Compound, Space group, Method, n
monoclinic CdO8S2Sr, #3, ML-hybrid DFT (HSE06), 1.612
tetragonal ordered Mg2Ge0.5Si0.5B2O7, #81, "ML-r2SCAN, of the electrons alone, at long wavelengths", 1.70
PbSn3(PO4)4, P21, ML-hybrid DFT (HSE06), 1.76
monoclinic O13Rb2Ti6, #12, ML-hybrid DFT (HSE06), 2.11
SrNdO(BO3), Pnma, ML-DFT (r2SCAN), 1.81
orthorhombic CCuNa5O5, #25, ML-hybrid DFT (HSE06), 1.601
monoclinic ordered CdSiAs0.5P1.5, #5, ML-hybrid DFT (HSE06), 3.06
triclinic AlF12K3Sc2, #2, "ML-r2SCAN, of the electrons alone, at long wavelengths", 1.427